Within ML-r2SCAN+rVV10 with HSE06 band edges, Fm-3m CeO2(111) on I41/amd NbBO4(110) is found to have a VBO (CeO2 − NbBO4) of 0.18 eV. The (01-13) surface of Bi4CdSe7 (space group P-3m1) was studied in an ML model of the study of adsorption in HSE06 (starting from r2SCAN+D4's structures), where its CO adsorption energy (HSE06) equals -0.24 eV. Within ML-r2SCAN+rVV10 with HSE06 band edges, Co (0001) in contact with LaScO3 (100) is found to have an Ec − EF at the interface of 2.24 eV. Within ML-r2SCAN+rVV10, amorphous Si97Ga3 oxide (remark: a learned potential made the glass) is found to have a Young modulus of 67 GPa. Within ML-r2SCAN, the dilute limit of Ag doping in Cu is found to have a dissolution energy from the elemental solute of 0.61 eV. amorphous Si39La30B21Sr10 oxynitride with 20% N was studied in ML-r2SCAN (remark: a learned potential made the glass), where its DC dielectric constant equals 12.4. Within ML-r2SCAN+rVV10, triclinic Br8 K1 Rh2 Tl1 (space group P1, No. 1) is found to have an effective mass of electrons of 2.21 m0. the Al0.125Ga0.875Sb/InAs0.25P0.4375Sb0.3125 interface on a (001) InAs0.1875P0.5Sb0.3125 substrate was studied in ML-HSE06 with spin–orbit coupling (remark: this method failed a lab check), where its VBO (Al0.125Ga0.875Sb − InAs0.25P0.4375Sb0.3125) equals 0.36 eV.